According to ML-r2SCAN+rVV10, triclinic C21H18O7 (P1) has a m_e* of 9.5 m_0.

At the ML-DFT (r2SCAN) level, hexagonal Cu2ZrGa intermetallic (P6_3/mmc) shows a ρ(300 K) of 33.8 μΩ cm.

According to ML-DFT (r2SCAN), rhombohedral ZnGaNiSnIr2 (R3m) has a plasma energy ħω_p of 5.40 eV.

According to ML-hybrid DFT (HSE06), the silver self-interstitial (Ag(i)) in tetragonal AgCaAsO4 (P4/m) (remark: further charges may be stable) has a donor level (+/0) above E_v of 2.85 eV.

At the ML-DFT (r2SCAN) level, cubic Mn4Ga19NiPt4 intermetallic (P-43m) shows a predicted band-gap energy of 0.00 eV.

At the ML-r2SCAN+U level, triclinic copper manganese oxide Cu23MnO24 (P-1) shows a m_e* of 3.6 m_0.

At the ML-DFT (r2SCAN) level, a neutral oxygen vacancy (V(O)) in trigonal BiRhGeO6 (P-31c) (O-rich) shows a formation energy E_f of 2.14 eV.

According to ML-r2SCAN with HSE06's shift, a-TiO2-Nb2O5-La2O3 (molar ratio 76.5:15.4:8) (remark: a learned potential made the glass; this method failed a lab check) has a predicted Tauc gap of 4.13 eV.

At the ML-hybrid DFT (HSE06) level, an aluminum vacancy (V(Al)) in rhombohedral aluminum cobalt oxide Al3CoO6 (R-3) (remark: further charges may be stable) shows a donor level (+/0) above E_v of 0.84 eV.

According to ML-DFT (r2SCAN), Al and In on each other's sites in In3AlN4 (Cm) (charge: 0) has a site-exchange energy for two neighboring atoms of -0.47 eV.

At the ML-DFT (r2SCAN) level, Al2Te5 (C2/c) shows a static dielectric constant of 21.1.

At the ML-DFT (r2SCAN) level, triclinic RbAlAs2Se4S (P1) shows a predicted band-gap energy of 1.91 eV.

At the ML model of a dielectric-dependent hybrid + spin-orbit coupling level, the junction between CaSnO3 and PbZrxSn1−xO3 (x = 0.25), coherently strained to (001)-oriented PbHfO3 (remark: this method failed a lab check) shows a CBM of PbZr0.25Sn0.75O3 relative to CaSnO3 of 0.39 eV.

According to ML-HSE06 + spin-orbit coupling, the junction between In0.25Ga0.75As0.3125Sb0.6875 and AlxGa1−xSb (x = 0.375), coherently strained to (110)-oriented GaSb (remark: this method failed a lab check) has a VBM of In0.25Ga0.75As0.3125Sb0.6875 relative to Al0.375Ga0.625Sb of 0.03 eV.

At the ML-r2SCAN+rVV10 with HSE06 band edges level, gallium at the germanium position (Ga(Ge)) in monoclinic ordered GeSe0.5S0.5 (P2_1/m) (in the growth that favours it most) (remark: further charges may be stable) shows a formation energy with the Fermi level at midgap of 0.79 eV.

According to ML-HSE06 + spin-orbit coupling, GaAs0.8125Sb0.1875/InP on In0.875Ga0.125As(001) (remark: this method failed a lab check) has a VBM of GaAs0.8125Sb0.1875 relative to InP of 0.67 eV.

According to ML-hybrid DFT (HSE06), trigonal lithium chromium vanadium selenide Li2CrV2Se6 (P-3m1) has a predicted band-gap energy of 0.09 eV.

At the ML model of a dielectric-dependent hybrid + spin-orbit coupling level, the junction between K0.5Na0.5Ta0.5Nb0.5O3 and NaTaxSb1−xO3 (x = 0.5), coherently strained to (001)-oriented SrTi0.25Ge0.75O3 (remark: this method failed a lab check) shows a CBM of NaTa0.5Sb0.5O3 relative to K0.5Na0.5Ta0.5Nb0.5O3 of 1.43 eV.

According to ML-DFT (r2SCAN), tetragonal IrPtGa2 intermetallic (P4/mmm) has a rigidity modulus of 50 GPa.

According to ML-DD-RSH-CAM, a fluorine vacancy (V(F)) in tetragonal barium fluoride chloride (BaClF) (P4/nmm) (remark: further charges may be stable) has an acceptor level (0/−) above E_v of 8.01 eV.

According to ML-DFT (r2SCAN), Zn7Se2 (P21/c) (remark: without LO-TO splitting) has a top zone-centre optical mode of 243 cm-1.

At the ML-r2SCAN+rVV10 level, Pnnm FeSe2(010) on Fm-3m TiN(100) (remark: this method failed a lab check) shows an ideal work of separation (W_sep) of 1.15 J m⁻².

At the ML-hybrid DFT (HSE06) level, ScZnW3O10 (P1) shows a predicted band-gap energy of 1.37 eV.

At the ML-DFT (r2SCAN) level, monoclinic indium molybdenum oxide InMoO4 (P2_1/c) (temperature: 300) shows a directionally averaged lattice thermal conductivity κ_l at 300 K for a monoisotopic composition (Peierls–Boltzmann equation, r2SCAN) of 6.8 W/mK.

At the ML-r2SCAN+U level, the (110) surface of Mn2Ge3O8 (C2/m) shows a valence band maximum below the vacuum level of 6.16 eV.

According to ML-r2SCAN+rVV10, a-Se58Ge30Si12 (remark: a learned potential made the glass) has an E_form of -0.23 eV atom⁻¹.

At the ML-DFT (r2SCAN) level, the (100) facet of orthorhombic scandium copper silicide Sc3CuSi2 (Pnma) shows a vacuum work function of 3.67 eV.

At the ML-hybrid DFT (HSE06) level, triclinic C12H10AgN5O3 (P-1) shows a predicted band-gap energy of 3.31 eV.

According to ML-r2SCAN+U, Li4NiSeO6 (C2) has a m_e* of 0.74 m_0.

According to ML-DFT (r2SCAN), orthorhombic Sr2PdAgAl4 intermetallic (Amm2) has a bulk modulus K of 54 GPa.

According to ML-r2SCAN+rVV10 with HSE06 band edges, the cubic AgSbF6 (100)/rhombohedral ZnSnF6 (11-20) heterointerface has a VBM of AgSbF6 relative to ZnSnF6 of 3.52 eV.

At the ML-r2SCAN with HSE06 band edges level, the BeAu–Si (110) interface, with segregated Pd (remark: this method failed a lab check) shows an E_c − E_F at the interface of 0.67 eV.